Ca (001)/Na2O (111) (antifluorite type) was studied in ML-r2SCAN+rVV10 (remark: this method failed a lab check), where its work of separation equals 0.43 J/m².